# Surrogate-model predictions for materials that may not exist

formula; functional; remark; ideal work of separation [J/m^2]
Ta4N5(100)/Lu2WO6(100) interface; ML-r2SCAN+rVV10; this method failed a lab check; 2.06
Fm-3m PbTe(100) on Pm-3m KHgF3(110); ML-r2SCAN+rVV10; this method failed a lab check; 0.75
InSe(0001) (P-6m2)/Lu(0001) interface; ML-r2SCAN+rVV10; this method failed a lab check; 2.40
NbIr3(100)/Au(100) interface, fit 3; ML-r2SCAN+rVV10; this method failed a lab check; 3.86
Ag(111)/HoAs(100) interface; ML-r2SCAN+rVV10; this method failed a lab check; 1.35
cubic CdSe(110)/Cu3TaTe4(100) interface; ML-r2SCAN+rVV10; this method failed a lab check; 0.52
Mo(110)/BaI2(001) interface; ML-r2SCAN+rVV10; this method failed a lab check; 0.84
In(101)/Nb3Si2(111) interface; ML-r2SCAN+rVV10; this method failed a lab check; 2.38
P-3m1 CaMg2As2(0001) on R-3 MgPdF6(0001); ML-r2SCAN+rVV10; this method failed a lab check; 3.59
LaOS(111)/NiPS3(001) interface; ML-r2SCAN+rVV10; this method failed a lab check; 0.38
Pd2Ge(10-10)/tetragonal YSi2(001) interface; ML-r2SCAN+rVV10; this method failed a lab check; 2.85
Re(10-10)/Li2Te(111) interface, fit 2; ML-r2SCAN+rVV10; this method failed a lab check; 1.21